Values estimated by a neural network for possibly hypothetical materials (not first-principles results).

When TmAl3Ge2Te2Se6 (space group C2/c) is calculated with ML-DFT (r2SCAN), the electronic permittivity by r2SCAN is 8.2.
When Gd3ScO6 (space group Cmc21) (at 300 K) is calculated with ML-r2SCAN+U, the isotopically pure lattice thermal conductivity is 4.1 W/(m K).